Learned estimates of DFT results for materials that may not exist

According to ML-r²SCAN, amorphous Ti37Ni56P7 (remark: a learned potential made the glass) has a formation energy of -0.43 eV/atom. According to ML-r2SCAN+rVV10, amorphous niobium (3.149 g/cc) (remark: a learned potential made the glass) has a formation energy of 0.35 eV/atom. According to ML-r2SCAN+rVV10, amorphous Sn39Bi33Hf28 oxide (remark: a learned potential made the glass) has a formation energy of -2.29 eV/atom. At the ML-r2SCAN+rVV10 level, non-crystalline hafnium aluminum zinc magnesium oxide (Al/(Hf+Al+Zn+Mg) = 0.25, Zn/(Hf+Al+Zn+Mg) = 0.15, Mg/(Hf+Al+Zn+Mg) = 0.11) (remark: a learned potential made the glass) shows a formation energy of -3.29 eV/atom. According to ML-r2SCAN+rVV10, non-crystalline HfAlZrON (25.3 at.% Hf, 5.9 at.% Al, 5.5 at.% Zr, 49.4 at.% O and 13.9 at.% N) (remark: a learned potential made the glass) has a formation energy of -3.17 eV/atom. At the ML-r2SCAN+rVV10 level, non-crystalline scandium magnesium titanium oxide (Mg/(Sc+Mg+Ti) = 0.14, Ti/(Sc+Mg+Ti) = 0.11) (remark: a learned potential made the glass) shows a formation energy of -3.63 eV/atom. According to ML-r2SCAN+rVV10, non-crystalline SiBAlLaON (22.9 at.% Si, 8 at.% B, 4.8 at.% Al, 4.4 at.% La, 35.9 at.% O and 23.9 at.% N) (remark: a learned potential made the glass) has a formation energy of -2.21 eV/atom. At the ML-r2SCAN+rVV10 level, non-crystalline H-W-Si-Fe (26 at.% W, 16 at.% Si and 13 at.% Fe, balance H, 1.552 g/cc) (remark: a learned potential made the glass) shows a formation energy of 0.22 eV/atom. At the ML-r2SCAN+rVV10 level, non-crystalline silicon germanium yttrium oxide (Ge/(Si+Ge+Y) = 0.22, Y/(Si+Ge+Y) = 0.15) (remark: a learned potential made the glass) shows a formation energy of -2.79 eV/atom. According to ML-r2SCAN+rVV10, non-crystalline ZrAlON (30.3 at.% Zr, 7.1 at.% Al, 45 at.% O and 17.5 at.% N) (remark: a learned potential made the glass) has a formation energy of -2.99 eV/atom. At the ML-r2SCAN+rVV10 level, non-crystalline Se-In-Te (16 at.% In and 13 at.% Te, balance Se) (remark: a learned potential made the glass) shows a formation energy of -0.15 eV/atom. At the ML-r2SCAN+rVV10 level, non-crystalline Ga-Te-Si-Bi (20 at.% Te, 19 at.% Si and 6 at.% Bi, balance Ga) (remark: a learned potential made the glass) shows a formation energy of 0.03 eV/atom. At the ML-r2SCAN+rVV10 level, non-crystalline germanium aluminum sodium titanium oxide (Al/(Ge+Al+Na+Ti) = 0.21, Na/(Ge+Al+Na+Ti) = 0.11, Ti/(Ge+Al+Na+Ti) = 0.05) (remark: a learned potential made the glass) shows a formation energy of -2.12 eV/atom. At the ML-r²SCAN level, a-Co-Fe-B (33 at.% Fe and 27 at.% B, balance Co) (remark: a learned potential made the glass) shows a formation energy of -0.02 eV/atom. According to ML-r2SCAN+rVV10, non-crystalline titanium niobium lanthanum oxide (Nb/(Ti+Nb+La) = 0.28, La/(Ti+Nb+La) = 0.1) (remark: a learned potential made the glass) has a formation energy of -3.23 eV/atom. According to ML-r2SCAN+rVV10, non-crystalline Te-B (24 at.% B, balance Te, 1.679 g/cc) (remark: a learned potential made the glass) has a formation energy of 0.19 eV/atom. At the ML-r²SCAN level, amorphous Mo60Na28Zr12 (remark: a learned potential made the glass) shows a formation energy of 0.42 eV/atom. At the ML-r2SCAN+rVV10 level, non-crystalline zirconium hafnium lanthanum oxide (Hf/(Zr+Hf+La) = 0.29, La/(Zr+Hf+La) = 0.21) (remark: a learned potential made the glass) shows a formation energy of -3.73 eV/atom. At the ML-r²SCAN level, amorphous Ge91P9 (remark: a learned potential made the glass) shows a formation energy of 0.20 eV/atom. At the ML-r2SCAN+rVV10 level, non-crystalline MgON (51.6 at.% Mg, 42.1 at.% O and 6.3 at.% N) (remark: a learned potential made the glass) shows a formation energy of -2.45 eV/atom. According to ML-r2SCAN+rVV10, non-crystalline aluminum germanium oxide (Ge/(Al+Ge) = 0.26) (remark: a learned potential made the glass) has a formation energy of -2.78 eV/atom. At the ML-r2SCAN+rVV10 level, non-crystalline Se-Sb-S (19 at.% Sb and 6 at.% S, balance Se) (remark: a learned potential made the glass) shows a formation energy of -0.01 eV/atom. According to ML-r2SCAN+rVV10, non-crystalline SiBCaON (34 at.% Si, 4.2 at.% B, 4.2 at.% Ca, 15.5 at.% O and 42 at.% N) (remark: a learned potential made the glass) has a formation energy of -1.55 eV/atom. According to ML-r²SCAN, a-Ca-B-Ir (29 at.% B and 14 at.% Ir, balance Ca) (remark: a learned potential made the glass) has a formation energy of -0.19 eV/atom.